# ML estimates for materials that may not exist

Formula & Symmetry & Theory & Elastic stiffness C12 [GPa] \\
\hline
Sc2Rh3Ir3B4 & P2/m & ML-DFT-r2SCAN & 151 \\
RuGa3 & I4/mmm & ML-DFT-r2SCAN & 106 \\